Machine-learning estimates, not calculations

monoclinic zirconia (P2_1/c), As_{Zr}–N_{O} center
functional: ML-HSE06
remark: shallow levels aren't counted
transition level ε(0/-2) measured from the VBM: 3.66 eV

ZB gallium arsenide, Ga_{As}–Zr_{Ga} center
functional: ML-HSE06
remark: shallow levels aren't counted
transition level ε(0/-1) measured from the VBM: 0.42 eV

disilicon dinitride oxide (Si2N2O) (Cmc2_1), La_{Si}–O_{N} center
functional: ML-predicted HSE06
remark: shallow levels aren't counted
transition level ε(+1/0) measured from the VBM: 0.67 eV

cuprite (cuprous oxide), Cu_{O}–Cr_{i} center
functional: ML-predicted HSE06
remark: shallow levels aren't counted
transition level ε(0/-1) measured from the VBM: 1.98 eV

hexagonal boron nitride, Ba_{B}–P_{N} center
functional: surrogate HSE06
remark: shallow levels aren't counted
transition level ε(+1/0) measured from the VBM: 2.65 eV

alpha-quartz silica (P3_221), Fe_{Si}–Li_{i} center
functional: ML-HSE06
remark: shallow levels aren't counted
transition level ε(+1/0) measured from the VBM: 1.05 eV

monoclinic HfO2 (P21/c), Be on Hf's site next to F on O's site
functional: ML-HSE06
remark: shallow levels aren't counted
transition level ε(+1/-1) measured from the VBM: 1.13 eV

zincite (zinc oxide), V_{O}–Ni_{i} center
functional: ML-estimated HSE06
remark: shallow levels aren't counted
transition level ε(+2/+1) measured from the VBM: 1.24 eV

zircon-type hafnium silicate, N_{O}–Sn_{Si} center
functional: estimated HSE06
remark: shallow levels aren't counted
transition level ε(+3/+2) measured from the VBM: 1.1 eV

zincblende gallium phosphide, S_{P}–W_{Ga} center
functional: surrogate HSE06
remark: shallow levels aren't counted
transition level ε(+2/+1) measured from the VBM: 0.92 eV

4H-silicon carbide (P6_3mc), Co_{i}–Na_{i} center
functional: estimated HSE06
remark: shallow levels aren't counted
transition level ε(+2/+1) measured from the VBM: 1.98 eV

HfZrO4 (Pc), B on Hf's site next to Ba on Hf's site, an ordered alloy
functional: ML-HSE06
remark: shallow levels aren't counted
transition level ε(-1/-3) measured from the VBM: 2.12 eV